KNiBO3 (P213)
functional: ML-r2SCAN+U
valence band DOS mass: 20.6 m_e

Ba2GeGa2As4 (Cc)
functional: ML-r2SCAN+rVV10
valence band DOS mass: 1.39 m_e

trigonal Br₆Na₂Pa (No. 163)
functional: ML-r2SCAN+rVV10
valence band DOS mass: 23.0 m_e

monoclinic K₂STe₂Zr (No. 15)
functional: ML-r2SCAN+rVV10
valence band DOS mass: 1.17 m_e

monoclinic AgCd₃PS₆ (No. 9)
functional: ML-r2SCAN meta-GGA
valence band DOS mass: 2.74 m_e

CsIBr (C2/m)
functional: ML-r2SCAN+rVV10
valence band DOS mass: 4.7 m_e

monoclinic C₁₄H₁₀Cl₂HgN₂S₂ (No. 13)
functional: ML-r2SCAN+rVV10
valence band DOS mass: 6.2 m_e

triclinic B₇H₅N₃O₂ (No. 2)
functional: ML-r2SCAN+rVV10
valence band DOS mass: 6.1 m_e

monoclinic CaHf₃O₂₄Sr₇Ti₅ (No. 8)
functional: ML-r2SCAN+U
valence band DOS mass: 4.6 m_e

monoclinic C₅H₅AgN₂O₄ (No. 15)
functional: ML-r2SCAN+rVV10
valence band DOS mass: 9.5 m_e

triclinic C₁₁H₁₂Al₂O₃S (No. 2)
functional: ML-r2SCAN+rVV10
valence band DOS mass: 8.7 m_e

monoclinic H₃Mn₈O₁₃ (No. 6)
functional: ML-r2SCAN+U
valence band DOS mass: 6.4 m_e